Estimated by a model fitted to DFT

Q: What does surrogate r2SCAN+rVV10 give for the SrTl(110) [Pm3̄m]/PbTiO₃(210) [P4mm] interface (remark: this method failed a lab check: work of separation)?
A: The work of separation is 1.7 J/m².

Task: estimate the surrogate r2SCAN+rVV10 result for the TiPtGe(110) [F4̄3m]/Na₂Se(110) [Fm3̄m] interface.
Answer: work of separation 1.2 J/m²

Task: estimate the surrogate r2SCAN+rVV10 result for the Ta₂Si(112) [I4/mcm]/SrCO₃(100) [Pnma] interface (remark: this method failed a lab check: work of separation).
Answer: work of separation 1.3 J/m²

Q: What does surrogate r2SCAN+rVV10 give for the Zr(0001) [P6₃/mmc]/GdScO₃(110) [Pnma] interface (remark: this method failed a lab check: work of separation)?
A: The work of separation is 2.4 J/m².

Q: What does surrogate r2SCAN+rVV10 give for the LuMg(100) [Pm3̄m]/Hf₂Si(211) [I4/mcm] interface?
A: The work of separation is 2.7 J/m².

Q: What does surrogate r2SCAN+rVV10 give for the Ag₃PO₄(110) [P4̄3n]/InP(110) [F4̄3m] interface?
A: The work of separation is 1.2 J/m².

Task: estimate the surrogate r2SCAN+rVV10 result for the VTc(100) [Pm3̄m]/Na(100) [Im3̄m] interface.
Answer: work of separation 1.3 J/m²

Task: estimate the surrogate r2SCAN+rVV10 result for P63/m Nb3Se4(11-20) on P63/mmc Lu(0001).
Answer: work of separation 2.4 J/m²